Compound, Space group, System, Method, Remark, Result
film of Im-3 IrP3(100) on P42/mnm GeO2(110), -, -, ML-r²SCAN+rVV10, this method failed a lab check, work of separation 1.03 J/m²
amorphous Si69Fe17Zr14 oxynitride with 5% N, -, -, ML-r²SCAN with HSE06's shift, a learned potential made the glass; this method failed a lab check, predicted Tauc gap 4.84 eV
La3Si2, P4/mbm, (001) surface, ML-r2SCAN meta-GGA, -, surface energy 0.97 J/m2
tetragonal CuZn4Ga intermetallic, "I4/mcm, no. 140", (110) slab, ML-RPBE, -, adsorption energy of H by RPBE 0.21 eV